ML-r2SCAN+rVV10 predicts that triclinic C12H22Mo6O10 (P-1) has an elastic stiffness constant C12 of 19 GPa.
ML-r2SCAN+rVV10 gives orthorhombic EuBr2 (Pnma) an elastic stiffness constant C12 of 22 GPa.
ML-r2SCAN gives orthorhombic Pt3CrW (Cmcm) an elastic stiffness constant C12 of 195 GPa.
ML-r2SCAN gives LaNi4Pt (Cmmm) an elastic stiffness constant C12 of 114 GPa.
ML-r2SCAN+rVV10 gives Ba6RhP2I3 (Pca21) an elastic stiffness constant C12 of 18 GPa.
ML-r2SCAN gives Ac2Al18Fe7Pt5 (Ama2) an elastic stiffness constant C12 of 68 GPa.
ML-r2SCAN+rVV10 predicts that tetragonal AgMg2GaSe4 (I-42m) has an elastic stiffness constant C12 of 49 GPa.
ML-r2SCAN gives rhombohedral Gd2PtAl6Zn4 (R-3m) an elastic stiffness constant C12 of 55 GPa.